Machine-learning estimates, not calculations

CaWO₄ (101) [I4₁/a] deposited on CaGa₄O₇ (110) [C2/c] was studied in estimated r²SCAN+rVV10, where its work of interfacial separation equals 1.02 J/m^2.
Within estimated r²SCAN+rVV10, P63/mmc Ti2AlN(0001) on P21/m ZrTe3(001) is found to have a work of interfacial separation of 2.38 J/m^2.
Within estimated r²SCAN+rVV10, HfSiS (001) [P4/nmm] deposited on Al₂O₃ (01-12) [R-3c] (remark: this method failed a lab check: work of separation) is found to have a work of interfacial separation of 0.98 J/m^2.
Within estimated r²SCAN+rVV10, Ir₂Si (001) [Pnma] deposited on ZrSi (111) [Cmcm] is found to have a work of interfacial separation of 3.9 J/m^2.
Immm LiC(101) on P-3m1 Rb2PtC2(10-10) was studied in estimated r²SCAN+rVV10, where its work of interfacial separation equals 0.32 J/m^2.
Within estimated r²SCAN+rVV10, Pd (110) [Fm-3m] deposited on PdSb₂ (110) [Pa-3] is found to have a work of interfacial separation of 3.42 J/m^2.
Within estimated r²SCAN+rVV10, LiPb (10-11) [R-3m] deposited on Pr₂O₂Te (101) [I4/mmm] (remark: this method failed a lab check: work of separation) is found to have a work of interfacial separation of 0.87 J/m^2.
Fm-3m ZrC(100) on Fm-3m TaN(100) was studied in estimated r²SCAN+rVV10, where its work of interfacial separation equals 1.93 J/m^2.
Within estimated r²SCAN+rVV10, HfRu (100) [Pm-3m] deposited on Cu₆Sn₅ (001) [C2/c] is found to have a work of interfacial separation of 3.73 J/m^2.
KLuS₂ (10-14) [R-3m] deposited on AlInAs₂ (100) [P-4m2] [zincblende (110)] was studied in estimated r²SCAN+rVV10, where its work of interfacial separation equals 0.61 J/m^2.
Within estimated r²SCAN+rVV10, BaPd (010) [Cmcm] deposited on Cu₂CdSnTe₄ (001) [I-42m] (remark: this method failed a lab check: work of separation) is found to have a work of interfacial separation of 1.67 J/m^2.
Ti₂AlC (0001) [P6₃/mmc] deposited on ZnGa₂Se₄ (001) [I-4] was studied in estimated r²SCAN+rVV10 (remark: this method failed a lab check: work of separation), where its work of interfacial separation equals 3.52 J/m^2.
Within estimated r²SCAN+rVV10, NdMg₂ (110) [Fd-3m] deposited on Nb₃Se₄ (10-10) [P6₃/m] is found to have a work of interfacial separation of 1.76 J/m^2.
Within estimated r²SCAN+rVV10, LaTe (100) [Fm-3m] deposited on Ba₄As₂O (001) [I4/mmm] (remark: this method failed a lab check: work of separation) is found to have a work of interfacial separation of 0.55 J/m^2.
Cu₁₅Si₄ (110) [I-43d] deposited on Rb₂O (110) [Fm-3m] was studied in estimated r²SCAN+rVV10 (remark: this method failed a lab check: work of separation), where its work of interfacial separation equals 1.48 J/m^2.
Within estimated r²SCAN+rVV10, RhTe (10-10) [P6₃/mmc] deposited on AuSn₄ (110) [Ccce] is found to have a work of interfacial separation of 1.01 J/m^2.